# Machine-learning estimates for possibly hypothetical materials (not simulated directly)

At the ML-r2SCAN+rVV10 shifted to the HSE06 gap level, Cs₆KRb₂Y₃Cl₁₈ (I4/mmm) shows an estimated onset above band gap of 0.15 eV.